crystal; symmetry; system; method; remark; result
monolayer BiOI/CoSi2(111) interface; -; -; ML-r2SCAN+rVV10 with HSE06 band edges; this method failed a lab check; electron barrier 0.06 eV
Ti7Sn2O13; P4/mbm; -; ML-HSE; -; estimated band gap 1.26 eV
Hf6RuSb2; P-62m; -; ML-r²SCAN; -; shear modulus 67 GPa
cubic Cs2GeF6(111)/fcc Pd(100); -; -; ML-r2SCAN+rVV10; this method failed a lab check; work of separation 0.45 J/m²
Sc3PdGa; Cmcm; (221) surface; ML-r²SCAN; -; surface energy 1.30 J/m2
Ca2Zr2Cr2Ni2Ge5; P2_1/m; -; ML-HSE; -; estimated band gap 0.00 eV
RbPO3 (rubidium metaphosphate); P-42_1c; -; ML-r²SCAN; -; estimated band gap 5.74 eV
FeCo5Ge2 (100) surface; Fd-3m; -; ML-r²SCAN; -; adsorption energy of H by r2SCAN -0.67 eV
LiTiON; Pmmn; -; ML-r²SCAN; -; static permittivity 72
amorphous Hf55Zr32Al13 oxide; -; -; ML-r²SCAN; a learned potential made the glass; static dielectric constant 19.5
K2Na4Be2O5; P4_2/mnm; substitutional barium impurity at the potassium site (Ba_K); ML-HSE; further charges may be stable; transition level above valence band (+1/0) 4.02 eV
CaFeO3 (calcium ferrate(IV)); P-1; (001) facet; an ML model of the study of adsorption in HSE06 (starting from r2SCAN's structures); -; adsorption energy of H by HSE06 -1.81 eV
CdGaPS (11-23) surface; R3m; from the bulk band edges; ML-r²SCAN; -; ionization energy 5.66 eV
Gd3BiO6; R-3; -; ML-r2SCAN+U, with HSE06's ε∞; -; static permittivity 24.7
rhombohedral YOF(0001)/anti-Ruddlesden-Popper Ca4P2O(001) heterostructure, fit 2; -; -; ML-r2SCAN+rVV10 with HSE06 band edges; -; valence offset (film less substrate) -4.12 eV
Ta2ReN3; P-6m2; (10-10) surface; ML-r²SCAN; -; surface energy 2.18 J/m2